# Neural-network predictions for known or invented materials (not calculations)

CdGa on amorphous HfO2 by ML-DFT-r2SCAN (remark: a learned potential made the glass; this method failed a lab check) → effective metal work function 3.82 eV
Rh(111)/YAlO3(100) stack by ML-r²SCAN+rVV10 (remark: this method failed a lab check) → interfacial work of separation 1.53 J/m2
Rh(111)/IrSi(011) stack by ML-r²SCAN+rVV10 (remark: this method failed a lab check) → interfacial work of separation 4.12 J/m2
Y(0001)/ML GeSe contact by ML-r²SCAN+rVV10 → unrelaxed work of adhesion 4.29 J/m2
Ge2Sb2O7 in Fd-3m, (211) surface by ML-DFT-r2SCAN → ionization potential (IP) 5.69 eV
In0.5625Ga0.4375As0.5625P0.4375/AlAs0.1875Sb0.8125 on GaP(001) by ML-HSE06 + spin-orbit coupling (remark: this method failed a lab check) → CBO (AlAs0.1875Sb0.8125 relative to In0.5625Ga0.4375As0.5625P0.4375) -0.20 eV
SrCa3Zr2Ga8 in I4/mmm by ML-DFT-r2SCAN → resistivity ρ at 300 K 46.3 μΩ·cm
NbSbF10 in P-1 by ML-r²SCAN and r²SCAN+rVV10 → electronic contribution to the dielectric constant 2.19
K2MgCdAs2 in Cc by ML-r²SCAN and r²SCAN+rVV10 → static k value 13.0
Hf4Ti2Sn3 in P-1 by ML-DFT-HSE06 → estimated band gap Eg 0.00 eV
MgSiAs2 in I-42d, neutral Mg vacancy (V_Mg), Mg-rich by ML-DFT-r2SCAN → formation energy 3.61 eV
film of monoclinic CuAl(10-1) on monoclinic Te2O5(001) by ML-r²SCAN+rVV10 with HSE06 band edges (remark: this method failed a lab check) → φBn 0.49 eV
Li12V2Ag4Sn4O21 in R3m by ML-DFT-HSE06 → electronic contribution to the dielectric constant 3.78
Sn3Pt7 in C2/m by ML-DFT-r2SCAN → ΔEf -0.37 eV/atom
fluorite CaF2(110)/rhombohedral Bi2Te2S(0001) heterostructure by ML-r²SCAN+rVV10 with HSE06 band edges → VBO (CaF2 relative to Bi2Te2S) -3.65 eV
Al3Pt on amorphous SiO2 by ML-DFT-r2SCAN (remark: a learned potential made the glass; this method failed a lab check) → effective metal work function 3.94 eV
Th(HPO3)2 in P-3m1, O vacancy (V_O) by ML-DD-RSH-CAM (remark: further charges may be stable) → (1-/0) charge transition level above the VBM 7.77 eV
Hg4ZnTe5 in I-4, Te on Hg's site by ML-DFT-HSE06 (remark: further charges may be stable) → (0/1+) charge transition level above the VBM 0.18 eV
film of orthorhombic AuSn4(010) on hexagonal BN(0001) by ML-r²SCAN+rVV10 with HSE06 band edges (remark: this method failed a lab check) → φBn 2.82 eV
amorphous Si51Y41Al8 oxynitride with 12% N by an ML model of a learned potential → density ρ 3.72 g/cm³
ZnAlTe2 in Ibam, Al vacancy (V_Al) by ML-DFT-HSE06 (remark: further charges may be stable) → (0/1+) charge transition level above the VBM 0.33 eV
AgPd2Sn in P6_3/mmc, (10-11) surface by ML-DFT-PBEsol → surface energy per unit area 1.23 J/m2
Ni5PdSe in P4/mmm by ML-DFT-r2SCAN → plasma energy ħω_p 3.43 eV
AgCSO3F3 in R-3, (0001) surface, from the bulk band edges by ML-r²SCAN+rVV10 → ionization potential (IP) 6.66 eV
V2B in Pnma, (011) surface by ML-DFT-r2SCAN → work function φ 3.96 eV
tetragonal CuAlS2(110)/cubic KMgF3(110) heterostructure by ML-r²SCAN+rVV10 with HSE06 band edges → VBO (CuAlS2 relative to KMgF3) 5.53 eV
double-layer FeCl3 by ML-r²SCAN+rVV10 (remark: this method failed a lab check) → work of adhesion 0.192 J/m2
TlZn6InSb4P10 in P-4 by ML-r²SCAN+rVV10 → mh* 0.41 m₀
SiBOxNy glass (Si:B = 54:46, O:N = 83:17) by ML-r²SCAN+rVV10 (remark: a learned potential made the glass) → density ρ 2.12 g/cm³
P63/mmc Ti2AlC(0001) on C2/m Sb2AsS2(20-1) by ML-r²SCAN+rVV10 with HSE06 band edges (remark: this method failed a lab check) → φBn 0.36 eV
GaAl4As5 in Imm2, (100) surface, from the bulk band edges by ML-DFT-HSE06 → ionization potential (IP) 5.72 eV
CuPd(110)/4H-type SiC(10−10) stack by ML-r²SCAN+rVV10 with HSE06 band edges → φBn 1.86 eV